Machine-learning estimates, not calculations

Calculations on a complex of a B atom occupying a Si site and a Sn_C substitution in 3C-SiC with estimated HSE06 yield a binding energy for E_F pinned at mid-gap of 1.87 eV.

Calculations on lithium at a hafnium site beside substitutional copper on the hafnium sublattice in monoclinic HfO2 (space group P21/c) with ML-estimated HSE06 yield an association energy for Cu_Hf(-3) + Li_Hf(-3) → Cu_Hf–Li_Hf(-6) of -1.38 eV.